Machine-learning estimates for possibly hypothetical materials (not calculations):

compound	symmetry	method	result
cubic Ar (110)/tetragonal CuGaSe₂ (110) heterostructure	-	ML-r2SCAN+rVV10 with HSE06 band edges	valence-band offset (Ar minus CuGaSe₂) -5.55 eV
monoclinic FeGaU	P2₁, #4	ML-r²SCAN	ρ(300 K) 99 micro-ohm cm